Estimated by a model fitted to DFT

diamond (C), complex of a monovacancy and the F interstitial by surrogate HSE06 (remark: shallow levels aren't counted) -> charge-state transition level (−1/−2) referenced to the VBM 3.6 eV
HfZrO4 (space group Pc), P on O's site next to Ta on Hf's site, an ordered alloy by estimated HSE06 -> association energy ((P_O–Ta_Hf)⁻⁴ formed from P_O⁻¹ + Ta_Hf⁻³, positive means attraction) 0.33 eV
cubic Y2O3 (space group Ia-3, cubic), complex of Lu replacing Y and Sc replacing Y by ML-predicted HSE06 -> association energy ((Lu_Y–Sc_Y)⁺¹ formed from Lu_Y⁰ + Sc_Y⁺¹, positive means attraction) 0.08 eV
Si2N2O (space group Cmc21, orthorhombic), Lu_i migration, orthorhombic, triply positive by ML-estimated r2SCAN -> migration barrier 1.38 eV
wurtzite GaN (space group P63mc), Cd on Ga's site next to Zn on Ga's site by ML-estimated HSE06 -> association energy (Fermi energy at mid-gap, positive means attraction) -0.49 eV
In2O3 (space group Ia-3, cubic), Ru_i migration, bixbyite, triply positive by ML-predicted HSE06 -> migration barrier 1.78 eV
beta-Si3N4, complex of Lu replacing Si and a N self-interstitial by ML-predicted HSE06 -> association energy (neutral defects, positive means attraction) 2.19 eV
alpha-quartz GeO2, complex of the Co interstitial and the F interstitial by ML-estimated HSE06 (remark: shallow levels aren't counted) -> charge-state transition level (+1/0) referenced to the VBM 3.09 eV